Approximate values from a learned model for possibly hypothetical materials (not calculations)

At the ML-r²SCAN+rVV10 level, Al4As3P in P-43m shows a zero-point vibrational energy of 48.3 meV per atom.

At the ML-r2SCAN level, ZrNbSi in P4/nmm shows a zero-point vibrational energy of 41.8 meV per atom.

At the ML-r2SCAN level, SrCa(SO4)2 in I4_1/amd shows a zero-point vibrational energy of 90 meV per atom.

At the ML-r2SCAN level, Ho2Bi4BrClO8 in P4/mmm shows a zero-point vibrational energy of 47.1 meV per atom.

According to ML-r2SCAN, HfCoIrGa in F-43m has a zero-point vibrational energy of 28.6 meV per atom.

At the ML-r²SCAN+rVV10 level, RbK2NaI4 in P2/m shows a zero-point vibrational energy of 14.5 meV per atom.

According to ML-r²SCAN+U+rVV10, ScCl3 in Cm has a zero-point vibrational energy of 35.2 meV per atom.

At the ML-r²SCAN+rVV10 level, CaBr2 in P-3m1 shows a zero-point vibrational energy of 23.7 meV per atom.

According to ML-r²SCAN+rVV10, Sr5S4O in R-3m has a zero-point vibrational energy of 31.8 meV per atom.

At the ML-r2SCAN level, NiUO4 in P3c1 shows a zero-point vibrational energy of 60.7 meV per atom.

At the ML-r2SCAN level, Ba5YLu6BiO18 in P2/m shows a zero-point vibrational energy of 49.5 meV per atom.

At the ML-r2SCAN level, K2CdGeSe2S2 in Fmm2 shows a zero-point vibrational energy of 28.2 meV per atom.